Machine-learning estimates for real and hypothetical materials.

| Compound | Symmetry | Functional | Reflectivity at 650 nm [%] |
|---|---|---|---|
| orthorhombic LaNiOs intermetallic | Imma | ML-r²SCAN | 61.8 |